1. lanthanum oxysulfide (space group #164): ML-r²SCAN conduction-band effective mass 0.89 m_e
2. C$_{5}$H$_{13}$S$_{3}$O$_{5}$ (space group #4): ML-r2SCAN+rVV10 conduction-band effective mass 11.7 m_e
3. CeK$_{2}$O$_{3}$ (space group #12): ML-r2SCAN+rVV10 conduction-band effective mass 48 m_e
4. C$_{10}$F$_{4}$N$_{2}$O$_{2}$Sr$_{6}$ (space group #2): ML-r2SCAN+rVV10 conduction-band effective mass 2.9 m_e
5. BN$_{5}$Zr$_{3}$ (space group #143): ML-r²SCAN conduction-band effective mass 0.86 m_e
6. Bi2BaSe4 (space group Pnma): ML-r2SCAN+rVV10 conduction-band effective mass 0.33 m_e
7. As$_{3}$Li$_{7}$N$_{16}$Na$_{21}$P (space group #2): ML-r²SCAN conduction-band effective mass 0.39 m_e
8. CoF$_{2}$O$_{3}$W (space group #7): ML-r2SCAN+U conduction-band effective mass 4.2 m_e
9. Br$_{6}$GeSn$_{2}$ (space group #164): ML-r2SCAN+rVV10 conduction-band effective mass 0.43 m_e
10. RhSe$_{3}$Si (space group #148): ML-r2SCAN+rVV10 conduction-band effective mass 0.53 m_e
11. Na2Ge6Mn2Ru2O17 (space group P63/mmc): ML-r2SCAN+U conduction-band effective mass 2.8 m_e
12. F$_{7}$KSc$_{2}$ (space group #65): ML-r2SCAN+rVV10 conduction-band effective mass 2.53 m_e
13. I$_{3}$Li$_{2}$O$_{9}$Tl (space group #2): ML-r²SCAN conduction-band effective mass 1.83 m_e
14. Ho$_{10}$Se$_{6}$Te$_{9}$ (space group #215), carriers: electrons: ML-HSE06 with spin-orbit coupling where it matters, over all directions conduction-band effective mass 0.52 m_e
15. potassium monofluorophosphate (space group #62): ML-r²SCAN conduction-band effective mass 0.54 m_e
16. F$_{3}$Hg$_{2}$I (space group #8): ML-r2SCAN+rVV10 conduction-band effective mass 0.41 m_e